Properties predicted by machine learning for known or invented materials

ScGa2O2(FeO4) (space group C2/c); ML-r²SCAN; E_form: -2.40 eV per atom
VFeTeO₆ (space group P4̄, tetragonal); ML-r²SCAN+U; E_form: -1.71 eV per atom
Ce5Pr2Mg42Sn4 (space group Pbam); ML-r²SCAN; E_form: -0.16 eV per atom
Ba₁₄La₃Zr₃ (space group I4/mcm, tetragonal); ML-r²SCAN; E_form: 0.11 eV per atom
Hf₂PtCu (space group P2₁/m, monoclinic); ML-r²SCAN; E_form: -0.69 eV per atom
shandite-type Ni₃In₂S₂; ML-r²SCAN+rVV10; E_form: -0.45 eV per atom
LiCuAl2S4 (space group I-4); ML-HSE06; E_form: -1.20 eV per atom
SrIr2InSn (space group P4/nmm); ML-r²SCAN; E_form: -0.49 eV per atom
V₂ZnGa (space group I4/mmm, tetragonal); ML-r²SCAN; E_form: -0.22 eV per atom
CoFeZrO₅ (space group P2₁, monoclinic); ML-r²SCAN+U; E_form: -2.28 eV per atom
HoTaC₂ (space group R3̄m, rhombohedral); ML-r²SCAN; E_form: -0.71 eV per atom
Ra2RhAl5 (space group P212121); ML-r²SCAN; E_form: -0.38 eV per atom